Surrogate-model predictions

With ML-predicted r2SCAN+rVV10, we obtain for orthorhombic YGe3(021) covered by body-centered cubic Li(100) a W_sep of 1.9 J m⁻².
With ML-predicted r2SCAN+rVV10, we obtain for orthorhombic PtGeSe(100) covered by face-centered cubic Au(100) (remark: this method failed a lab check: work of separation) a W_sep of 1.71 J m⁻².